{"formula": "Pr2S7Sn2", "sg": "#227", "xc": "ML-r2SCAN meta-GGA", "remark": "without LO-TO splitting", "highest-frequency Γ mode without LO–TO splitting [cm^-1]": 345}
{"formula": "strontium yttrium ruthenate (Sr2YRuO6)", "sg": "#14", "xc": "ML-r2SCAN meta-GGA", "remark": "without LO-TO splitting", "highest-frequency Γ mode without LO–TO splitting [cm^-1]": 758}
{"formula": "FInMoO4", "sg": "#12", "xc": "ML-r2SCAN meta-GGA", "remark": "without LO-TO splitting", "highest-frequency Γ mode without LO–TO splitting [cm^-1]": 1006}
{"formula": "Cl5Cr2Gd5O20Se3", "sg": "#62", "xc": "ML-r2SCAN meta-GGA", "remark": "without LO-TO splitting", "highest-frequency Γ mode without LO–TO splitting [cm^-1]": 958}
{"formula": "HgK4P2", "sg": "#166", "xc": "ML-r2SCAN+rVV10", "remark": "without LO-TO splitting", "highest-frequency Γ mode without LO–TO splitting [cm^-1]": 338}
{"formula": "BNOZn", "sg": "#29", "xc": "ML-r2SCAN meta-GGA", "remark": "without LO-TO splitting", "highest-frequency Γ mode without LO–TO splitting [cm^-1]": 1083}
{"formula": "TlBaSnTaO6", "sg": "R3m", "xc": "ML-r2SCANh", "remark": "without LO-TO splitting", "highest-frequency Γ mode without LO–TO splitting [cm^-1]": 839}
{"formula": "Sc3GaO6", "sg": "R-3", "xc": "ML-r2SCAN meta-GGA", "remark": "without LO-TO splitting", "highest-frequency Γ mode without LO–TO splitting [cm^-1]": 686}
{"formula": "Al3B2Li5Se10", "sg": "#82", "xc": "ML-B3LYP", "remark": "without LO-TO splitting", "highest-frequency Γ mode without LO–TO splitting [cm^-1]": 584}
{"formula": "BaC6F", "sg": "#194", "xc": "ML-r2SCAN meta-GGA", "remark": "without LO-TO splitting", "highest-frequency Γ mode without LO–TO splitting [cm^-1]": 1346}
{"formula": "Cd2SeS", "sg": "R3m", "xc": "ML-r2SCAN meta-GGA", "remark": "without LO-TO splitting", "highest-frequency Γ mode without LO–TO splitting [cm^-1]": 265}
{"formula": "Mg10Nb2O20Ta3", "sg": "#1", "xc": "ML-r2SCAN+U", "remark": "without LO-TO splitting", "highest-frequency Γ mode without LO–TO splitting [cm^-1]": 785}
{"formula": "MnSb2Se3S", "sg": "P1", "xc": "ML-r2SCAN+rVV10", "remark": "without LO-TO splitting", "highest-frequency Γ mode without LO–TO splitting [cm^-1]": 294}
{"formula": "CrGe2Li6Mg3O12", "sg": "#6", "xc": "ML-r2SCAN+U", "remark": "without LO-TO splitting", "highest-frequency Γ mode without LO–TO splitting [cm^-1]": 805}
{"formula": "dicopper trioxide (Cu2O3)", "sg": "#43", "xc": "ML-r2SCAN meta-GGA", "remark": "without LO-TO splitting", "highest-frequency Γ mode without LO–TO splitting [cm^-1]": 653}
{"formula": "CdKO4V", "sg": "#63", "xc": "ML-r2SCAN meta-GGA", "remark": "without LO-TO splitting", "highest-frequency Γ mode without LO–TO splitting [cm^-1]": 907}
{"formula": "La2Se5Sr2", "sg": "#164", "xc": "ML-r2SCAN+rVV10", "remark": "without LO-TO splitting", "highest-frequency Γ mode without LO–TO splitting [cm^-1]": 189}
{"formula": "BO24P4Rh3W4", "sg": "#107", "xc": "ML-r2SCAN+U", "remark": "without LO-TO splitting", "highest-frequency Γ mode without LO–TO splitting [cm^-1]": 1210}
{"formula": "HfS14Sn7Te2", "sg": "#43", "xc": "ML-r2SCAN+rVV10", "remark": "without LO-TO splitting", "highest-frequency Γ mode without LO–TO splitting [cm^-1]": 350}
{"formula": "O9RuSr3Zr6", "sg": "#14", "xc": "ML-PBEsol+U", "remark": "without LO-TO splitting", "highest-frequency Γ mode without LO–TO splitting [cm^-1]": 595}
{"formula": "O7PSbTi", "sg": "#107", "xc": "ML-r2SCAN+U+rVV10", "remark": "without LO-TO splitting", "highest-frequency Γ mode without LO–TO splitting [cm^-1]": 1073}
{"formula": "Co13Ge3", "sg": "#221", "xc": "ML-r2SCAN meta-GGA", "remark": "without LO-TO splitting", "highest-frequency Γ mode without LO–TO splitting [cm^-1]": 285}
{"formula": "AcH2KN2", "sg": "#166", "xc": "ML-r2SCAN meta-GGA", "remark": "without LO-TO splitting", "highest-frequency Γ mode without LO–TO splitting [cm^-1]": 3163}
{"formula": "Zr3SeTe5", "sg": "Aem2", "xc": "ML-r2SCAN+rVV10", "remark": "without LO-TO splitting", "highest-frequency Γ mode without LO–TO splitting [cm^-1]": 236}
{"formula": "BaCd2SrTe4", "sg": "#10", "xc": "ML-r2SCAN+rVV10", "remark": "without LO-TO splitting", "highest-frequency Γ mode without LO–TO splitting [cm^-1]": 155}
{"formula": "TaAt2", "sg": "P-3m1", "xc": "ML-r2SCAN+rVV10", "remark": "without LO-TO splitting", "highest-frequency Γ mode without LO–TO splitting [cm^-1]": 193}
{"formula": "Cu2I6Zr", "sg": "#7", "xc": "ML-r2SCAN+rVV10", "remark": "without LO-TO splitting", "highest-frequency Γ mode without LO–TO splitting [cm^-1]": 213}
{"formula": "K6Sm2U2Mo7O33", "sg": "Cc", "xc": "ML-r2SCAN meta-GGA", "remark": "without LO-TO splitting", "highest-frequency Γ mode without LO–TO splitting [cm^-1]": 973}
{"formula": "CdNd2Pt2", "sg": "#144", "xc": "ML-r2SCAN meta-GGA", "remark": "without LO-TO splitting", "highest-frequency Γ mode without LO–TO splitting [cm^-1]": 157}
{"formula": "potassium hexahydroxostannate (K2Sn(OH)6)", "sg": "#1", "xc": "ML-r2SCAN+U", "remark": "without LO-TO splitting", "highest-frequency Γ mode without LO–TO splitting [cm^-1]": 3775}
{"formula": "As4GeSe7", "sg": "#146", "xc": "ML-r2SCAN+rVV10", "remark": "without LO-TO splitting", "highest-frequency Γ mode without LO–TO splitting [cm^-1]": 252}
{"formula": "NbFeCuGa", "sg": "F-43m", "xc": "ML-r2SCAN meta-GGA", "remark": "without LO-TO splitting", "highest-frequency Γ mode without LO–TO splitting [cm^-1]": 248}